ML-r2SCAN predicts that K$_2$O$_6$Ra$_2$U (C2/m, #12) has an estimated minimum vertical band gap in the presence of SOC of 2.09 eV.
ML-r2SCAN predicts that MgNi$_2$RhSc$_4$ (R$\bar{3}$m, #166) has a volume-normalised absorption cross-section of a small spherical particle in water over 400–700 nm of 19.4 μm²/μm³.
ML-r2SCAN gives Sc2Ga2SnSe2S5 (Pbam) an elastic constant C$_{33}$ of 109 GPa.
ML-r2SCAN gives Al$_4$Ba$_2$CsCu$_3$ (P$\bar{4}$m2, #115) a ρ$_{0λ}$ along the best axis of 14.3 ×10⁻¹⁶ Ω m².
ML-r2SCAN+rVV10 gives Ba$_{15}$C$_{10}$Cr$_2$GeN$_2$ (R3, #146) a F$_{vib}$(200 K) of 17.3 meV atom⁻¹.
ML-r2SCAN gives CaHf3Nb2Ir2 (R3) an absorptive part of the interband relative permittivity at 1 eV of 39.1.
ML-r2SCAN gives Al17O21N3 (P1) a (k_t²)_max of 0.17 %.
ML-r2SCAN+U shifted to the HSE06 gap gives BaPaO3 (Pnma) a photovoltaic efficiency limit of a 0.5 μm film from direct optical transitions of 21.4 %.